## α-Ga₂O₃(0001) covered by Hf₃Si₂
ML-r²SCAN results
interface energy per unit area: -3.51 J m⁻²

## InGaAs₂(001) covered by AuCu
ML-r²SCAN results
interface energy per unit area: 0.70 J m⁻²

## Ti3Ga on Ge(111)
ML-r²SCAN results
interface energy per unit area: 0.05 J m⁻²

## Si(100) covered by ScNiGa₂
ML-r²SCAN results
interface energy per unit area: 0.73 J m⁻²

## Cu2Sb on AlGaAs2(001)
ML-r²SCAN results
interface energy per unit area: 0.72 J m⁻²

## VSn2 on AlSb(110)
ML-r²SCAN results
interface energy per unit area: 0.80 J m⁻²

## GaN(0001) covered by MoAl₅
ML-r²SCAN results
interface energy per unit area: -0.63 J m⁻²

## O-terminated diamond(110) covered by NbO
ML-r²SCAN results
interface energy per unit area: -4.63 J m⁻²

## H-terminated diamond(100) covered by ErSb
ML-r²SCAN results
interface energy per unit area: 1.33 J m⁻²

## InGaAs₂(110) covered by α-FeSi₂
ML-r²SCAN results
interface energy per unit area: 1.77 J m⁻²

## β-Ga₂O₃(001) covered by OsO₂
ML-r²SCAN results
interface energy per unit area: 1.25 J m⁻²

## NbB on Ge(001)
ML-r²SCAN results
interface energy per unit area: 1.64 J m⁻²

## InGaAs₂(001) covered by Eu
ML-r²SCAN results
interface energy per unit area: -3.55 J m⁻²

## VPt on Ga2AsP(110)
ML-r²SCAN results
interface energy per unit area: 0.83 J m⁻²

## InAs(110) covered by InBi
ML-r²SCAN results
interface energy per unit area: 0.41 J m⁻²

## c-BN(110) covered by CoSn₂
ML-r²SCAN results
interface energy per unit area: 3.41 J m⁻²

## SiGe(110) covered by Cu₂As
ML-r²SCAN results
interface energy per unit area: 0.48 J m⁻²

## Ge(111) covered by MoAl₅
ML-r²SCAN results
interface energy per unit area: 1.04 J m⁻²

## CdZnTe₂(110) covered by Ba
ML-r²SCAN results
interface energy per unit area: -3.56 J m⁻²

## CdSe(0001) covered by PtSn
ML-r²SCAN results
interface energy per unit area: 0.81 J m⁻²

## diamond(100) covered by Au₃Zn
ML-r²SCAN results
interface energy per unit area: 4.43 J m⁻²

## ZrW2 on CdS(10-10)
ML-r²SCAN results
interface energy per unit area: 0.03 J m⁻²

## Ca5Si3 on InP(001)
ML-r²SCAN results
interface energy per unit area: -0.84 J m⁻²

## AlAs(001) covered by YPb₃
ML-r²SCAN results
interface energy per unit area: 0.09 J m⁻²

## MgIr2 on CdSe(10-10)
ML-r²SCAN results
interface energy per unit area: 0.54 J m⁻²

## WGe2 on Si(110)
ML-r²SCAN results
interface energy per unit area: 0.94 J m⁻²

## AlP(110) covered by Ti₄P₃
ML-r²SCAN results
interface energy per unit area: 1.16 J m⁻²

## Ni3Ge on InGaAs2(110)
ML-r²SCAN results
interface energy per unit area: 1.00 J m⁻²

## BAs(001) covered by ErSi
ML-r²SCAN results
interface energy per unit area: 0.21 J m⁻²

## Ni5Ga3 on F-terminated diamond(110)
ML-r²SCAN results
interface energy per unit area: -3.24 J m⁻²

## AlGaSb₂(001) covered by Au
ML-r²SCAN results
interface energy per unit area: -0.02 J m⁻²

## diamond(110) covered by Ni₃Si
ML-r²SCAN results
interface energy per unit area: 4.02 J m⁻²